{"compound": "Ag₂TiS₃", "space_group": "C2/m", "system": "(100) face, from the bulk band edges", "method": "ML-hybrid DFT (HSE06)", "electron affinity (EA) [eV]": 4.51}
{"compound": "BaCrFe₂F₁₁", "space_group": "Fmmm", "system": "(311) face, from the bulk band edges", "method": "ML-r2SCAN+U", "electron affinity (EA) [eV]": 5.71}
{"compound": "Zn2RuH6", "space_group": "Fm-3m", "system": "(100) surface, from the bulk band edges", "method": "ML-hybrid DFT (HSE06)", "electron affinity (EA) [eV]": 2.90}
{"compound": "Ba₈Mo₄P₂RuO₂₇", "space_group": "C2/m", "system": "(001) face, from the bulk band edges", "method": "ML-hybrid DFT (HSE06)", "electron affinity (EA) [eV]": 2.73}
{"compound": "ordered MgTe₀.₂Se₀.₈", "space_group": "R3m", "system": "(11-20) face, from the bulk band edges", "method": "ML-DFT (r2SCAN)", "electron affinity (EA) [eV]": 3.50}
{"compound": "Rb₂MoOCl₅", "space_group": "Pnma", "system": "(100) face, from the bulk band edges", "method": "ML-r2SCAN+rVV10", "electron affinity (EA) [eV]": 4.55}
{"compound": "Sr3La3V3Cr2O15", "space_group": "P1", "system": "(100) surface, from the bulk band edges", "method": "ML-hybrid DFT (HSE06)", "electron affinity (EA) [eV]": 2.45}
{"compound": "RbNbO₃", "space_group": "P1", "system": "(245) face, from the bulk band edges", "method": "ML-hybrid DFT (HSE06)", "electron affinity (EA) [eV]": 1.95}
{"compound": "KSnF6", "space_group": "R-3", "system": "(11-20) surface, from the bulk band edges", "method": "ML-DFT (r2SCAN)", "electron affinity (EA) [eV]": 7.08}
{"compound": "K2ZnI4", "space_group": "P21/m", "system": "(10-1) surface, from the bulk band edges", "method": "ML-r2SCAN+rVV10", "electron affinity (EA) [eV]": 2.19}
{"compound": "Mn₃Sb₄(N₂H₄)₂(OH)₂Se₈", "space_group": "P-1", "system": "(010) face, from the bulk band edges", "method": "ML-hybrid DFT (HSE06)", "electron affinity (EA) [eV]": 3.66}
{"compound": "Sr₃Al₂N₄", "space_group": "Imm2", "system": "(001) face, from the bulk band edges", "method": "ML-hybrid DFT (HSE06)", "electron affinity (EA) [eV]": -0.39}
{"compound": "Ca₃GeTe", "space_group": "Pnma", "system": "(001) face, from the bulk band edges", "method": "ML-r2SCAN+rVV10", "electron affinity (EA) [eV]": 2.17}
{"compound": "BaZnF4", "space_group": "Cc", "system": "(010) surface, from the bulk band edges", "method": "ML-hybrid DFT (HSE06)", "electron affinity (EA) [eV]": 1.79}
{"compound": "Zn(ScF₄)F", "space_group": "C2/c", "system": "(010) face, from the bulk band edges", "method": "ML-hybrid DFT (HSE06)", "electron affinity (EA) [eV]": 2.38}
{"compound": "ordered BeGeAs₁.₅P₀.₅", "space_group": "C2", "system": "(100) face, from the bulk band edges", "method": "ML-hybrid DFT (HSE06)", "electron affinity (EA) [eV]": 4.23}
{"compound": "TiMgO₃", "space_group": "P2₁/c", "system": "(10-1) face, from the bulk band edges", "method": "ML-hybrid DFT (HSE06)", "electron affinity (EA) [eV]": 3.05}
{"compound": "K₂VO(P₂O₇)", "space_group": "P2₁2₁2₁", "system": "(011) face, from the bulk band edges", "method": "ML-hybrid DFT (HSE06)", "electron affinity (EA) [eV]": 2.60}
{"compound": "SrP₂O₆", "space_group": "P-31m", "system": "(10-11) face, from the bulk band edges", "method": "ML-hybrid DFT (HSE06)", "electron affinity (EA) [eV]": 1.37}
{"compound": "SrHg₂As₂", "space_group": "P-3m1", "system": "(0001) face, from the bulk band edges", "method": "ML-hybrid DFT (HSE06)", "electron affinity (EA) [eV]": 4.41}
{"compound": "SrMgTe₂", "space_group": "Pnma", "system": "(310) face, from the bulk band edges", "method": "ML-r2SCAN+rVV10", "electron affinity (EA) [eV]": 2.95}
{"compound": "Ca₂As₂O₇", "space_group": "C2/m", "system": "(010) face, from the bulk band edges", "method": "ML-r2SCAN+U", "electron affinity (EA) [eV]": 1.68}
{"compound": "Na3In2(PO4)3", "space_group": "C2/c", "system": "(100) surface, from the bulk band edges", "method": "ML-hybrid DFT (HSE06)", "electron affinity (EA) [eV]": 2.55}
{"compound": "Lu₂Sn₂O₇", "space_group": "P4₃2₁2", "system": "(101) face, from the bulk band edges", "method": "ML-hybrid DFT (HSE06)", "electron affinity (EA) [eV]": 3.49}
{"compound": "Ra2Sc2O5", "space_group": "Pbam", "system": "(111) surface, from the bulk band edges", "method": "ML-hybrid DFT (HSE06)", "electron affinity (EA) [eV]": 0.58}
{"compound": "Y2O2(ZrN2)", "space_group": "P63/mmc", "system": "(10-12) surface, from the bulk band edges", "method": "ML-hybrid DFT (HSE06)", "electron affinity (EA) [eV]": 1.83}
{"compound": "AgRu(SO₄)₂", "space_group": "P-1", "system": "(01-1) face, from the bulk band edges", "method": "ML-hybrid DFT (HSE06)", "electron affinity (EA) [eV]": 5.01}
{"compound": "Ca₂GaVO₆", "space_group": "P2₁/c", "system": "(100) face, from the bulk band edges", "method": "ML-r2SCAN+U", "electron affinity (EA) [eV]": 4.62}
{"compound": "Sr3SeTe2", "space_group": "Fdd2", "system": "(100) surface, from the bulk band edges", "method": "ML-hybrid DFT (HSE06)", "electron affinity (EA) [eV]": 2.33}
{"compound": "Bi4SeS5", "space_group": "C2/m", "system": "(111) surface, from the bulk band edges", "method": "ML-r2SCAN+rVV10", "electron affinity (EA) [eV]": 4.85}
{"compound": "Na₂CaN₂O₇", "space_group": "P-1", "system": "(011) face, from the bulk band edges", "method": "ML-DFT (r2SCAN)", "electron affinity (EA) [eV]": 2.22}
{"compound": "Be2VN3", "space_group": "Cmc21", "system": "(010) surface, from the bulk band edges", "method": "ML-hybrid DFT (HSE06)", "electron affinity (EA) [eV]": 3.58}